Neural-network predictions for materials that may not exist:

When LiIn6Te7 (P4/m) is calculated with ML-HSE06 hybrid DFT, the predicted E_gap is 0.0 eV.